Estimates from a network trained on simulations for materials that may not exist.

[ML-r2SCAN+rVV10] C30H37NO6 (space group P1): Young's modulus = 13 GPa